These calculated values have been blurred a little, so none is exact

With approximate HSE06, we obtain for Sn on Hf's site next to interstitial N in monoclinic HfO2 (space group P21/c) (remark: N_i can rearrange into a lower defect) a binding energy of the neutral pair of -0.18 eV.